Formula & Space group & Method & Result \\
\hline
Y$_{5}$Fe$_{10}$Ir$_{3}$Ru$_{2}$O$_{30}$ & I4mm & ML-r²SCAN & Young's modulus 185 GPa \\
H$_{17}$C$_{8}$N$_{3}$O$_{5}$ & R32 & ML-r²SCAN & electronic polarisability 23 Å³ per formula unit \\